Learned estimates of DFT results (not first-principles results).

Mg2GaSbO6 (space group R3, #146) was studied in ML-r2SCAN meta-GGA, where its static dielectric constant ε0 equals 11.0.